Machine-learning estimates, not calculations

Crystal, Theory, Remark, Work of separation [J/m²]
orthorhombic NiSi(001)/tetragonal SnO2(110), ML-estimated r²SCAN+rVV10, this method failed a lab check: work of separation, 2.25
hexagonal Pt2Si3(0001)/hexagonal InN(10-10), ML-estimated r²SCAN+rVV10, this method failed a lab check: work of separation, 2.52
cubic Ta(111)/tetragonal CaGeN2(110), ML-estimated r²SCAN+rVV10, this method failed a lab check: work of separation, 3.47
hexagonal ZrB2(10-11)/cubic ScPt(111), ML-estimated r²SCAN+rVV10, -, 3.06